These calculated values have been blurred a little, so none is exact

crystal & system & functional & remark & reaction energy gain for F_O(+1) + O_i(-2) → F_O–O_i(-1) [eV] \\
\hline
polar orthorhombic HfO2 & complex of F on the O site and an extra, interstitial O atom & approximate HSE06 & F_O–O_i(-1) has rearranged away from the named sites & 1.19 \\